{"formula": "MgCo", "sg": "P4/mmm", "xc": "ML-r2SCAN", "magnitude of the spin polarisation P at the Fermi energy [%]": 2.7}